Surrogate-model predictions

estimated r2SCAN+rVV10 predicts that Ti₅Si₃(10−10) covered by Rh(111) (remark: this method has passed no lab check, and failed one on pairs that react) has a reversible work per unit area to separate the interface into two free surfaces of 5.7 J/m².